Properties predicted by machine learning

## a-Ga₂₂Ge₁₄As₆Te₅₈ (at.%)
ML-r2SCAN meta-GGA results
remark: a learned potential made the glass
εs: 19

## a-Si₀.₆₆Mg₀.₃₄O₀.₈₁N₀.₅₆
ML-r2SCAN meta-GGA results
remark: a learned potential made the glass
εs: 8

## a-TiO₂–Sc₂O₃ (74.2 mol% TiO₂, 25.8 mol% Sc₂O₃)
ML-r2SCAN meta-GGA results
remark: a learned potential made the glass
εs: 27

## amorphous As66Sn34 oxide
ML-r2SCAN meta-GGA results
remark: a learned potential made the glass
εs: 10

## a-Al₀.₅₃Zr₀.₂₅La₀.₂₂O₁.₃₅N₀.₁₈
ML-r2SCAN meta-GGA results
remark: a learned potential made the glass
εs: 17

## a-HfO₂–GeO₂–Al₂O₃–ZrO₂ (50.5 mol% HfO₂, 26.4 mol% GeO₂, 9.9 mol% Al₂O₃, 13.2 mol% ZrO₂)
ML-r2SCAN meta-GGA results
remark: a learned potential made the glass
εs: 15

## amorphous B41Sr35Si24 oxide
ML-r2SCAN meta-GGA results
remark: a learned potential made the glass
εs: 8

## amorphous Ge37Te32Se31
ML-r2SCAN meta-GGA results
remark: a learned potential made the glass
εs: 17